NaSbN2 [R-3m]; ML-r2SCAN meta-GGA; slope of Eg versus pressure: 65 meV/GPa
Sr6BiMnB6O18 [P-1, triclinic]; ML-r2SCAN+U; slope of Eg versus pressure: 3 meV/GPa
In4NaK3Ge4Te16 [I-4, tetragonal]; ML-r2SCAN+rVV10; slope of Eg versus pressure: -106 meV/GPa
Zn2CaWN4 [Pmn21]; ML-r2SCAN meta-GGA; slope of Eg versus pressure: 15 meV/GPa
Ba2GaTaO6 [C2/m]; ML-r2SCAN meta-GGA; slope of Eg versus pressure: 18 meV/GPa
C4H10I4O2Ru [Cc]; ML-r2SCAN+rVV10; slope of Eg versus pressure: -22 meV/GPa
EuTaO4 (europium orthotantalate) [P21/c, monoclinic]; ML-r2SCAN meta-GGA; slope of Eg versus pressure: 14 meV/GPa
K2SrTa6Cl18 [R-3]; ML-r2SCAN meta-GGA; slope of Eg versus pressure: -15 meV/GPa
Ge2Sn3O10 [Cc, monoclinic]; ML-r2SCAN meta-GGA; slope of Eg versus pressure: 59 meV/GPa
Nb2Bi2CdO9 [Cmc21, orthorhombic]; ML-r2SCAN meta-GGA; slope of Eg versus pressure: -11 meV/GPa
Ta3HfGd8KO22 [Cmc21, orthorhombic]; ML-r2SCAN meta-GGA; slope of Eg versus pressure: -10 meV/GPa